GaMn₆RuTa₄ in P3̄m1 by ML-GGA-PBEsol → abs(P(E_F)) 2.9 %
K₆Mo₇O₂₇Ru₂Sr₃ in Cmmm by ML-r2SCAN+U → abs(P(E_F)) 7.6 %
CrMnPd₄Zn in P4/mmm by ML-r²SCAN → abs(P(E_F)) 0.4 %
Ge₁₂Ir₁₁Pt₁₁ in P4̄m2 by ML-r²SCAN → abs(P(E_F)) 3.1 %
FePt₆ in R3̄m by ML-r²SCAN → abs(P(E_F)) 10.7 %
Ge₂MnNi₂Y in P3̄m1 by ML-r²SCAN → abs(P(E_F)) 0.0 %
Ba₂Cu₂La₃N₃ in Pbcn by ML-r²SCAN → abs(P(E_F)) 7.8 %
Mo₂Rh₄Sb₉ in C2/m by ML-r²SCAN → abs(P(E_F)) 1.5 %